Surrogate-model predictions

hexagonal MnSb(10-10) with a cubic TbHg(110) overlayer / ML-estimated r²SCAN+rVV10 / work of separation per unit area 2 J m-2